In place of calculations or measurements, all entries below give a machine-learned model's estimate of what the named method would yield. Some random noise has been added.

Question: For BeO (P63mc) in which the O monovacancy has captured the B interstitial, what is the binding energy (neutral pair relative to its separate neutral parts, positive if bound) in ML-predicted HSE06? Answer: 2.7 eV.
Method: ML-predicted r2SCAN; property: relaxed film-substrate work of separation; structure: β-gallia-type Al2O3(100) covered first with 1.0e15 atoms/cm² of Cl and then with Ni(111) (remark: not checked against measurements); value: 0.1 J/m2.
System: an empty Ca lattice site with one vanadium atom in place of a host Ca atom as its nearest neighbour in CaF2 (Fm-3m); functional: ML-predicted HSE06; binding energy (energy released when two neutral defects form a neutral pair): 6.66 eV.
At the ML-predicted r2SCAN level, the interfacial work of separation for an interface holding a sheet density of 9.6e14 F atoms per cm² between W(110) and NaF(001) (rock salt structure) (remark: not checked against measurements) is 0.47 J/m².
For Si2N2O containing one Li atom in an interstitial position and substitutional Ti on the Si site as nearest neighbours, ML-predicted HSE06 gives the pairing energy (isolated neutral defects minus neutral pair, positive if bound) as 1.3 eV.
This section concerns the interface between Pt(111) and CuAl2-type Ni2B(101) containing 10.5 H atoms per square nanometre (remark: this method has passed no lab check, and failed one on pairs that react), whose work of separation (relaxed, with the impurity staying on whichever surface gives the lower energy) in ML-predicted r2SCAN+rVV10 is 3.36 J/m².
The predicted best-site segregation energy (interface minus semiconductor interior) for substitutional S where CoSi meets Si(111) (remark: an idealized interface), using ML-predicted r2SCAN, is about -1.9 eV.
This section concerns substitutional H adjacent to Sb substituting for Ge in germanium, whose binding energy (drop in energy from two distant neutral defects to one neutral pair) in ML-predicted HSE06 is 1.6 eV.
